Estimates, from a fitted model

compound | ML-estimated bulk modulus K [GPa]
Co$_{2}$Si$_{0.8}$Ge$_{0.2}$ | 210
AuGe$_{2}$ | 94
Cd$_{0.962}$Al$_{0.0784}$La$_{0.0196}$Si$_{0.94}$O$_{2.989}$ | 128
AsH3 | 5.8
Pr$_{2}$GdSb$_{2}$B$_{3}$O$_{14}$ | 148
V$_{2}$Se | 108
TbH2BrO2 | 58
Tm$_{0.5}$Ca$_{0.5}$ | 28.0
AlCuPO$_{5}$ | 82
BaSi$_{5}$ (Imma, no. 74) | 75
GaI (P42/ncm) | 19.4
aluminum monotelluride (Pm$\bar{3}$m, no. 221) | 49.7
Na$_{2}$ReO$_{4}$ | 40.0
K$_{2}$OsSe$_{4}$ (P$\bar{6}$2m, no. 189) | 16.8
Al12Hf | 82
TiSO | 90
MnAsS$_{3}$ | 32.0
Ag2HgCl4 | 27.9
Ti0.5Mg1.5H1.7 | 62
Ho$_{0.97}$Nd$_{0.03}$ | 41.4
GaAs0.37P0.63 | 81
Sr$_{7}$Pd$_{2}$I$_{3}$F$_{15}$ | 51
Ce$_{3}$Pd$_{4}$Zn$_{4}$ | 84
Pd0.4Ba0.6 | 23.6